Surrogate-model predictions

Compound  Symmetry  System  Functional  Result
α-Al2O3  R-3c  Sr on Al's site next to Ti on Al's site  ML-estimated hybrid DFT (HSE06)  complex binding energy (energy released on pairing) for Sr_{Al}⁰ + Ti_{Al}¹⁺ → (Sr_{Al}–Ti_{Al})¹⁺ 0.46 eV
m-HfO2  -  Be on the Hf site neighboring Cd on the Hf site (BeHf–CdHf)  ML-hybrid DFT (HSE06)  complex binding energy (energy released on pairing) for Be_{Hf}⁰ + Cd_{Hf}²⁻ → (Be_{Hf}–Cd_{Hf})²⁻ 1.05 eV
HfSiO4  I41/amd  B on Hf's site next to C on Si's site  surrogate hybrid DFT (HSE06)  complex binding energy (energy released on pairing) for B_{Hf}²⁻ + C_{Si}²⁻ → (B_{Hf}–C_{Si})⁴⁻ 0.03 eV
alpha-quartz SiO2  P3221  interstitial N next to interstitial O  ML-predicted hybrid DFT (HSE06)  complex binding energy (energy released on pairing) for neutral pair from neutral constituents 2.68 eV
β-Si3N4  -  Hf on the Si site neighboring Y on the Si site (HfSi–YSi)  surrogate hybrid DFT (HSE06)  complex binding energy (energy released on pairing) for Hf_{Si}¹⁻ + Y_{Si}¹⁻ → (Hf_{Si}–Y_{Si})²⁻ -0.24 eV
c-BN  -  O on the N site neighboring an interstitial Mn atom (O_{N}–Mn_{i})  estimated hybrid DFT (HSE06)  complex binding energy (energy released on pairing) for O_{N}¹⁺ + Mn_{i}¹⁻ → (O_{N}–Mn_{i})⁰ 2.27 eV
cubic diamond (C)  -  substitutional F atom neighboring a substitutional P atom (FC–PC)  surrogate hybrid DFT (HSE06)  complex binding energy (energy released on pairing) for F_{C}¹⁺ + P_{C}¹⁺ → (F_{C}–P_{C})²⁺ 0.18 eV
monoclinic ZrO2  P21/c  I on O's site next to Sr on Zr's site  ML-predicted hybrid DFT (HSE06)  complex binding energy (energy released on pairing) for I_{O}³⁺ + Sr_{Zr}⁰ → (I_{O}–Sr_{Zr})³⁺ 1.47 eV
cubic Sc2O3  -  Cd on the Sc site neighboring Ge on the Sc site (CdSc–GeSc)  ML-predicted hybrid DFT (HSE06)  complex binding energy (energy released on pairing) for Cd_{Sc}⁰ + Ge_{Sc}¹⁺ → (Cd_{Sc}–Ge_{Sc})¹⁺ 0.29 eV
zinc blende CdTe  F-43m  Br on the Te site neighboring Ni on the Cd site (BrTe–NiCd)  ML-estimated hybrid DFT (HSE06)  complex binding energy (energy released on pairing) for neutral pair from neutral constituents 0.08 eV
zinc-blende SiGe  F-43m  As on Ge's site next to interstitial Fe, an ordered alloy  ML-estimated hybrid DFT (HSE06)  complex binding energy (energy released on pairing) for As_{Ge}¹⁺ + Fe_{i}⁰ → (As_{Ge}–Fe_{i})¹⁺ 0.05 eV
zinc blende GaP  F-43m  Mg on the Ga site neighboring an interstitial Be atom (Mg_{Ga}–Be_{i})  estimated hybrid DFT (HSE06)  complex binding energy (energy released on pairing) for neutral pair from neutral constituents 1.6 eV
α-quartz GeO2  -  interstitial C atom neighboring an interstitial Co atom (C_{i}–Co_{i})  ML-hybrid DFT (HSE06)  complex binding energy (energy released on pairing) for C_{i}²⁺ + Co_{i}²⁺ → (C_{i}–Co_{i})⁴⁺ -2.12 eV
monoclinic InGaZnO4  P2/m  Ag on the In site neighboring Ti on the Zn site (AgIn–TiZn), ordered alloy structure  ML-estimated hybrid DFT (HSE06)  complex binding energy (energy released on pairing) for Ag_{In}⁰ + Ti_{Zn}²⁺ → (Ag_{In}–Ti_{Zn})²⁺ 0.2 eV
diamond cubic Si  Fd-3m  interstitial Co atom neighboring an interstitial Co atom (Co_{i}–Co_{i})  ML-hybrid DFT (HSE06)  complex binding energy (energy released on pairing) for Fermi level at the valence band maximum -0.26 eV
wurtzite BeO  P63mc  vacancy of Be next to interstitial Na  estimated hybrid DFT (HSE06)  complex binding energy (energy released on pairing) for Fermi level in the middle of the gap 3.01 eV